Output of a DFT surrogate for materials that may not exist:

With ML-r2SCAN, we obtain for CoPd2Cu (#166) a worst-axis ρ0λ of 11.4 ×10⁻¹⁶ Ω m².